Surrogate-model predictions

4H-SiC, As replacing Si adjacent to Ba replacing Si; estimated HSE06 hybrid DFT; Eb for (As_Si–Ba_Si)^{+2} from As_Si^{+1} + Ba_Si^{+1} (positive = bound): -0.08 eV